# Values estimated by a neural network for known or invented materials

ML-DD-RSH-CAM predicts that O vacancy in NiAg2O2 [I41/amd] (remark: further charges may be stable) has a transition level above valence band (+1/0) of 0.88 eV. ML-HSE06 gives a tantalum-on-yttrium antisite in yttrium tantalate [I4₁/a, no. 88] (remark: further charges may be stable) a transition level above valence band (+1/0) of 5.21 eV. ML-r²SCAN+U gives Zn₃Bi₄P₆O₂₄ [P1̄, no. 2] (300 K) an isotopically pure lattice thermal conductivity of 1.39 W/(m K). ML-r2SCAN predicts that Ba₂SeZn₂P₄ [C2/m, no. 12] has a bulk modulus of 53 GPa. an ML model of a dielectric-dependent hybrid+SOC predicts that the β-(Al₀.₁₂₅Ga₀.₈₇₅)₂O₃/β-Al₁.₂₅In₀.₂₅Ga₀.₅O₃ interface, pseudomorphic on β-Al₀.₂₅Ga₁.₇₅O₃(001) (remark: this method failed a lab check) has a hole barrier from the first layer into the second of 0.21 eV. ML-HSE06 predicts that Ti2VSn3Te3 [P-3m1] has a predicted band gap of 0.00 eV. ML-r2SCAN gives Hf₂SrO₅ [C2, no. 5] (remark: without LO-TO splitting) a highest zone-center phonon frequency of 803 cm⁻¹. ML-GW (G₀W₀@HSE06) gives AlZn₂AgO₄ [I4̄2m, no. 121] a predicted band gap of 2.95 eV. ML-r²SCAN+rVV10 predicts that SiAg2BRhSe6 [Pnma] has a mean electron effective mass of 0.76 electron masses. ML-HSE06+SOC gives the GaAsSb (56.25% Sb)/Al₀.₁₂₅Ga₀.₈₇₅As₀.₈₇₅Sb₀.₁₂₅ interface, pseudomorphic on GaAs(001) (remark: this method failed a lab check) an electron barrier from the first layer into the second of -0.13 eV. ML-r2SCAN predicts that Al₈Re₂V [Immm, no. 71] has a predicted band gap of 0.00 eV. ML-r2SCAN predicts that crystalline HfAlC2 on amorphous ZrO2 with 2 O/nm² between them (remark: a learned potential made the glass; this method failed a lab check) has an effective work function of 3.55 eV.